compound	space group	method	remark	result
La2NiPd3Ga4 intermetallic	No. 115	ML-r2SCAN	-	ħω_p 4.26 eV
zinc indium chromium oxide ZnInCrO4	No. 91	ML-r2SCAN+U	without LO-TO splitting	highest-frequency Γ mode without LO–TO splitting 661 cm⁻¹